crystal & theory & remark & result \\
\hline
TiAl(101) on SnO2(101) (rutile structure) & ML-r2SCAN+rVV10 & this method failed a lab check & separation work 4.11 J/m² \\
MgF$_2$(100)/Al$_3$Sc(111) interface & ML-r2SCAN+rVV10 with HSE06 band edges & - & n-type barrier height 2.34 eV \\